Values estimated by a neural network for possibly hypothetical materials (not simulated directly).

formula  space group  case  method  remark  result
CdSrAs2O7  No. 36  -  ML-r²SCAN  -  heat of formation -1.83 eV per atom
RbCs4H5  No. 166  -  ML-r2SCAN+rVV10  -  electron effective mass 0.53 m_0
Mg3ZnSe4  P-1  -  ML-r²SCAN  -  εs 8.7
glassy Si0.6Y0.17Ta0.15Al0.08O1.95  -  -  ML-r²SCAN  a learned potential made the glass  static relative permittivity 7.48
glassy Se0.42Ge0.22Sb0.2Sn0.16  -  -  ML-r2SCAN with HSE06's shift  a learned potential made the glass; this method failed a lab check  predicted Tauc-plot optical bandgap 0.56 eV
Rh3Pa3Sb4  No. 220  -  ML-r²SCAN  without LO-TO splitting  highest-frequency Γ mode without LO–TO splitting 199 cm^-1
film of Pd(001) on LaGaO3(010)  -  -  ML-r2SCAN+rVV10 with HSE06 band edges  -  Schottky barrier to the conduction band 3.38 eV
Ge2SiO6  No. 15  missing O atom, in the growth that favours it most  ML-r2SCAN with HSE06 band edges  further charges may be stable  defect formation energy at mid-gap 0.67 eV